A fitted model's guesses for possibly hypothetical materials:

Q: What does ML-r²SCAN give for TeRhGa3 (C2/m)?
A: The ε<sub>2</sub>^inter(1.5 eV) is 19.4.

Task: estimate the ML-r²SCAN result for Ti<sub>3</sub>Mo<sub>2</sub>Rh (P4/mmm, no. 123).
Answer: ε<sub>2</sub>^inter(1.5 eV) 30.0

Task: estimate the ML-r²SCAN result for Ti4ZnAsTe2 (P-6m2).
Answer: ε<sub>2</sub>^inter(1.5 eV) 19.5

Q: What does ML-r²SCAN+rVV10 give for Ac9Hf5O5 (P4/n)?
A: The ε<sub>2</sub>^inter(1.5 eV) is 22.3.

Q: What does ML-r²SCAN give for Sr<sub>2</sub>Ag<sub>2</sub>Al<sub>3</sub> (C2/m, no. 12)?
A: The ε<sub>2</sub>^inter(1.5 eV) is 19.9.

Task: estimate the ML-r²SCAN result for LaPt<sub>2</sub>Al<sub>9</sub> (I4<sub>1</sub>/amd, no. 141).
Answer: ε<sub>2</sub>^inter(1.5 eV) 37.5

Task: estimate the ML-r²SCAN result for Ta<sub>2</sub>Mn<sub>3</sub>Ir (R-3m, no. 166).
Answer: ε<sub>2</sub>^inter(1.5 eV) 35.0

Q: What does ML-r²SCAN give for Y<sub>3</sub>Sb<sub>2</sub>Zn (P4/mmm, no. 123)?
A: The ε<sub>2</sub>^inter(1.5 eV) is 12.5.

Q: What does ML-r²SCAN give for K<sub>2</sub>CuZnBr<sub>6</sub> (R-3m, no. 166)?
A: The ε<sub>2</sub>^inter(1.5 eV) is 1.56.

Task: estimate the ML-r²SCAN result for LaBaGeO (P4/nmm, no. 129).
Answer: ε<sub>2</sub>^inter(1.5 eV) 4.52

Q: What does ML-r²SCAN give for YIr<sub>3</sub>Cu<sub>2</sub> (P6/mmm, no. 191)?
A: The ε<sub>2</sub>^inter(1.5 eV) is 41.4.

Q: What does ML-r²SCAN+rVV10 give for SnSbAs (P3m1)?
A: The ε<sub>2</sub>^inter(1.5 eV) is 40.1.

Task: estimate the ML-r²SCAN result for Ce<sub>2</sub>Nb<sub>6</sub>N<sub>3</sub>O<sub>9</sub> (P3, no. 143).
Answer: ε<sub>2</sub>^inter(1.5 eV) 7.9

Task: estimate the ML-r²SCAN+rVV10 result for CaLa<sub>2</sub>As<sub>3</sub> (P-3m1, no. 164).
Answer: ε<sub>2</sub>^inter(1.5 eV) 5.64

Task: estimate the ML-r²SCAN result for Sc<sub>15</sub>AgPd<sub>15</sub>Pt<sub>17</sub> (P-1, no. 2).
Answer: ε<sub>2</sub>^inter(1.5 eV) 23.9

Q: What does ML-r²SCAN give for La<sub>3</sub>Pt<sub>4</sub>Ga<sub>4</sub> (I-43m, no. 217)?
A: The ε<sub>2</sub>^inter(1.5 eV) is 23.2.

Q: What does ML-r²SCAN give for Chevrel-phase NdMo<sub>6</sub>Se<sub>8</sub>?
A: The ε<sub>2</sub>^inter(1.5 eV) is 4.43.

Q: What does ML-r²SCAN+rVV10 give for La<sub>4</sub>Bi<sub>2</sub>PS (Imma, no. 74)?
A: The ε<sub>2</sub>^inter(1.5 eV) is 7.5.

Q: What does ML-r²SCAN give for Ta<sub>8</sub>Co (I4/mmm, no. 139)?
A: The ε<sub>2</sub>^inter(1.5 eV) is 29.2.

Task: estimate the ML-r²SCAN result for La5Fe2Al3 (Cmcm).
Answer: ε<sub>2</sub>^inter(1.5 eV) 28.0

Task: estimate the ML-r²SCAN result for Nd3Y4Mg3Ga2Pt3 (Pm).
Answer: ε<sub>2</sub>^inter(1.5 eV) 23.6

Q: What does ML-r²SCAN+rVV10 give for LaRhBi<sub>2</sub> (P4/nmm, no. 129)?
A: The ε<sub>2</sub>^inter(1.5 eV) is 15.7.

Q: What does ML-r²SCAN give for SrRh<sub>2</sub>Zn<sub>2</sub>B (P4/mmm, no. 123)?
A: The ε<sub>2</sub>^inter(1.5 eV) is 15.7.

Task: estimate the ML-r²SCAN result for Ag<sub>8</sub>Ga<sub>2</sub>Si (C2/m, no. 12).
Answer: ε<sub>2</sub>^inter(1.5 eV) 20.9